However they are worded, all statements below give machine-learned estimates of the named method's results, not calculations or measurements. Some random noise has been added.

What does ML-r2SCAN give for the interfacial work of separation (both surfaces relaxed, impurity retained by the one that binds it more strongly) of the interface between Ni(111) and α-silicon nitride-type Si3N4(0001) containing 1.3e15 F atoms per square centimetre (remark: not checked against measurements)? 1.3 J/m2.
When the Pd(001)/rock salt-type NbN(001) boundary decorated with H impurities at 3.1e14 cm⁻² (remark: this method has passed no lab check, and failed one on pairs that react) is treated with ML-r2SCAN+rVV10, the relaxed work of adhesion is about 2.6 J/m².
Note that the ML-r2SCAN+rVV10 relaxed separation work for α-cristobalite-type SiO2(111) coated with Rh(111), with 0.76 ML of B at the boundary (remark: this method failed a lab check: a work of adhesion's change between two substrates) is about 1.5 J/m².
We consider In(101) on rock salt-type HfN(001) with an amount of Zr equivalent to 2/3 ML between them (remark: this method has passed no lab check, and failed one on pairs that react), for which the ML-r2SCAN+rVV10 relaxed separation energy per unit area is about 3.9 J/m².
The ML-r2SCAN+rVV10 relaxed interfacial work of separation for the interface between Ag(001) and Ta-ended 211 MAX-type Ta2AlC(0001) containing Si at a coverage of 0.18 ML (remark: this method has passed no lab check, and failed one on pairs that react) is 2.79 J/m².
